Estimated by a model fitted to DFT

Ti₂N (110) (P4₂/mnm)/InBi (001) (P4/nmm) by estimated r2SCAN+rVV10 → work of separation 2.58 J/m²
C2/c Pd5B2(100) on I4/mcm TiSb2(112) by estimated r2SCAN+rVV10 → work of separation 2.55 J/m²
Pnma Ru4Si3(001) on Im-3m W(111) by estimated r2SCAN+rVV10 → work of separation 5.34 J/m²
CuI (111)B (F-43m)/BaF₂ (111) (Fm-3m) by estimated r2SCAN+rVV10 → work of separation 0.27 J/m²
RuAl (100) (Pm-3m)/La₂O₂Se (0001) (P-3m1) by estimated r2SCAN+rVV10 (remark: this method failed a lab check: work of separation) → work of separation 1.9 J/m²
ZnSe₂ (100) (Pa-3)/NiF₂ (110) (P4₂/mnm) by estimated r2SCAN+rVV10 → work of separation 0.48 J/m²
I4/mcm Ta5Si3(101) on P21212 Pd7Se4(100) by estimated r2SCAN+rVV10 → work of separation 4.08 J/m²
HfW₂ (100) (Fd-3m)/NdCd (100) (Pm-3m) by estimated r2SCAN+rVV10 → work of separation 3.9 J/m²
Cr (110)/fluorite-type CdF₂ (111) interface by estimated r2SCAN+rVV10 (remark: this method failed a lab check: a work of adhesion's change between two substrates) → work of separation 1.74 J/m²
VTc (110) (Pm-3m)/Nb₄N₅ (100) (I4/m) by estimated r2SCAN+rVV10 → work of separation 3.29 J/m²
I41/amd Sn(100) on P6/mmm ThNi2(10-10) by estimated r2SCAN+rVV10 → work of separation 2.75 J/m²
Ta (100) (Im-3m)/Sn (110) (I4₁/amd) by estimated r2SCAN+rVV10 → work of separation 3.22 J/m²